Machine-learning estimates, not calculations

1. I41/amd WB(001) on P-6m2 MoC(10-10): surrogate r²SCAN+rVV10 work of separation 4.92 J/m²
2. film of PdHg(111) (P4/mmm) on NbN(100) (Fm-3m): surrogate r²SCAN+rVV10 work of separation 1.83 J/m²